Estimates, from a fitted model

# ML-estimated room-temperature thermal conductivity [W m⁻¹ K⁻¹]
ZnGeSb2 is 7.4
Cd0.27Hg0.73Te is 1.0
LiY0.8Lu0.2F4 is 4.5
Mn0.75Cd0.25Te is 2.1
K4MnBi2 is 1.1
Dy2CdSn2 is 13
Li2Se0.04S0.96 is 8
CuBiSeCl2 is 0.8
SrSbPbS3F is 0.72
Ca2CdP4Mo is 2.9
AlTlO3 is 5.9
AsAl2S4 is 2.1
PbS0.63Se0.37 is 1.4
CrFe2Rh is 25
Zr0.3Ti0.7O2 is 3.4
Fe3WO6 is 2.7